Rough figures, taken from calculations and perturbed at random.

Method: approximate r2SCAN+rVV10 with HSE06 band edges; property: barrier height for holes going from CaZnF₄ to TeO₂; structure: the CaZnF₄ (112) [I4₁/a]/TeO₂ (110) [P4₁2₁2] heterojunction; value: about -2.8 eV.
Turning to a crystalline TiAlN₂ gate on Al₂O₃, interfacial oxygen 2 nm⁻² (remark: a learned potential made the glass), the approximate DFT-r2SCAN ideal work of separation with unrelaxed surfaces amounts to about 3.78 J m⁻².
For P in place of Ge or Si at the interface of Ge on Si0.25Ge0.75(001) (1.59×10¹⁴ per cm²) (remark: the alloy is an ordered stand-in), the E(impurity at interface) − E(impurity in bulk Ge) expected from approximate DFT-r2SCAN is about -0.1 eV.
In the approximate DFT-HSE06 description of the vacancy-nitrogen pair (VSc–NO) in cubic Sc₂O₃ (Ia-3), the complex binding energy (energy cost of separating the pair) for neutral defects is about 4.22 eV.
Approximate r2SCAN+rVV10 with HSE06 band edges predicts the barrier height Φ_Bn for the VS₂/single-layer phosphorene contact (remark: this method failed a lab check: a barrier's change between two contacts, against spectra) to be about 1.46 eV.
Result for Pm-3m MgAg(100) on Cccm SrGa2Te4(010) (remark: this method failed a lab check: work of separation), approximate r2SCAN+rVV10 level, interfacial work of separation: 0.55 J m⁻².
With approximate DFT-HSE06, the 3D migration barrier for interstitial gold (Auᵢ) diffusion in MgO (Fm-3m, rock-salt, singly negative) is 1.06 eV.
Checked the approximate DFT-HSE06 complex binding energy (energy cost of separating the pair) for neutral defects for the vacancy-phosphorus pair (VO–PSi) in alpha-quartz SiO₂ and got 1.84 eV.
The approximate DFT-HSE06 value of the migration barrier in the (0 0 1) plane for interstitial boron (Bᵢ) diffusion in SiC (P6₃mc, 4H, singly positive) is about 0.39 eV.
For interstitial molybdenum (Moᵢ) diffusion in CdTe (F-43m, zinc-blende, singly positive, unpaired electrons: 5), approximate DFT-HSE06 gives the 3D migration barrier as 0.29 eV.
Entry for P3121 BaZnO2(01-12) on I-42d AgInS2(101): approximate r2SCAN+rVV10 interfacial work of separation = 1.2 J m⁻².
The approximate r2SCAN+rVV10 with HSE06 band edges prediction for the barrier height for holes going from ZrS₂ to HfSSe of HfSSe on ZrS2 (remark: this method failed a lab check: barrier for holes) is -0.24 eV.
For Sb_Si at the a-Ti₀.₅₀Si₀.₅₀/Si contact (sample 7, plane 2, site 2, neighbours: 1 Ti, 4 Si), we find the approximate r2SCAN (VASP, relaxed) energy of segregation from the bulk to be -0.83 eV.
With exchange and correlation described by approximate DFT-HSE06, the E_CBM - E(1−/2−) for the calcium-beryllium pair (CaAl–BeAl) in wurtzite AlN (P6₃mc) is about 4.0 eV.
The approximate DFT-r2SCAN functional places the acceptor ionization energy (0/1−) for the oxygen-phosphorus pair (Oᵢ–P_Si) in alpha-quartz SiO₂ at 3.09 eV.
In the approximate DFT-r2SCAN description of Be solute in Al at 700 K, the minimum segregation energy is -0.91 eV.
Result for the GeTe (11-20) [R3m]/SrIn₂P₂ (0001) [P6₃/mmc] heterojunction, approximate r2SCAN+rVV10 with HSE06 band edges level, barrier height for holes going from GeTe to SrIn₂P₂: 0.26 eV.
